Machine-learning estimates, not calculations

[surrogate HSE06] zinc-blende CdTe (space group F-43m), Al_Cd-C_i complex: binding energy at E_F = mid-gap = 0.41 eV
[ML-predicted r2SCAN] C (space group Fd-3m), interstitially diffusing B carrying total charge +3, diamond-cubic: migration barrier = 1.18 eV